MoTe [P-1], (001) surface | ML-r²SCAN | DFT-r2SCAN adsorption energy of atomic hydrogen 0.2 eV
SrAgPd₂(111) surface [#225] | an ML model of the study of adsorption in HSE06+D4 (starting from r2SCAN's structures) | adsorption energy E_ads of OH calculated using HSE06 with the D4 dispersion correction -0.8 eV